ML-r2SCAN meta-GGA gives IrSbS (space group P2₁3) a highest transverse thin-film piezoelectric coefficient e_31,f of 0.08 C/m².

ML-r2SCAN meta-GGA predicts that Ba2HfGe2O8 (space group P4bm) has a highest transverse thin-film piezoelectric coefficient e_31,f of 0.7 C/m².

ML-r²SCAN+U and HSE06 gives Sr₂Gd₃FeO₁₀ (space group Cmc2₁) a highest transverse thin-film piezoelectric coefficient e_31,f of 0.4 C/m².

ML-r2SCAN meta-GGA gives YHfO2N (space group I212121) a highest transverse thin-film piezoelectric coefficient e_31,f of 0.22 C/m².